According to ML-r²SCAN+rVV10, the Co2Si-structured Ni2Si(101)–Sr(111) interface (remark: this method failed a lab check) has an interface separation energy of 2.3 J m-2.

At the ML-r²SCAN+rVV10 level, the α-MoB-structured MoB(110)–Fe(110) interface (remark: this method failed a lab check) shows an interface separation energy of 4.4 J m-2.

According to ML-r²SCAN+rVV10, Pt(111) on YTaO4(010) (M′-fergusonite structure) (remark: this method failed a lab check) has an interface separation energy of 0.7 J m-2.

At the ML-r²SCAN+rVV10 level, Rh(111) on B-ended Mo2B(001) (CuAl2 structure) (remark: this method failed a lab check) shows an interface separation energy of 5.0 J m-2.